Machine-learning estimates, not calculations

compound	space group	case	theory	result
SiC	F-43m	I migration by the interstitial mechanism, 3C, charge +1	surrogate HSE06	migration enthalpy 2.59 eV
TaC	-	vacancy-assisted Cd on Ta sites (with V_Ta), rock-salt	ML-estimated r2SCAN	migration barrier 4.56 eV
CaF2	-	interstitial In atom carrying total charge +3, fluorite-type	estimated r2SCAN	migration barrier 2.36 eV
Sc2O3	Ia-3	0 state of S on the O site paired with a O vacancy, bixbyite	ML-r2SCAN	rate-limiting migration barrier 3.61 eV
Y2O3	Ia-3	Ti atom at an interstitial site carrying total charge +1, bixbyite	surrogate r2SCAN	migration barrier 1.99 eV
ZrO2	P42/nmc	Al_Zr-V_Zr pair [-5], tetragonal	ML-estimated r2SCAN	rate-limiting migration barrier 2.67 eV
Al2O3	C2/m	interstitial Ta diffusion, θ-phase, charge 0	ML-estimated HSE06	diffusion barrier 0.6 eV
polar orthorhombic HfO2	-	Te_O bound to a nearest-neighbour O vacancy in the 0 charge state	ML-estimated r2SCAN	migration barrier 3.1 eV
MgO	-	+1 state of Na atom at an interstitial site, rock-salt	surrogate r2SCAN	hopping barrier for long-range diffusion 1.18 eV
GeO2	P3121	vanadium migration by the interstitial mechanism, α-quartz, charge +3	ML-predicted r²SCAN	migration barrier 0.87 eV
wurtzite GaN	-	interstitial Mo atom carrying total charge +1	ML-predicted HSE06	migration barrier 1.58 eV
BAs	F-43m	strontium hopping via vacancies, zinc-blende, on B's site, paired with a vacancy of B, charge +2	estimated HSE06	energy barrier for diffusion (excluding formation) 3.68 eV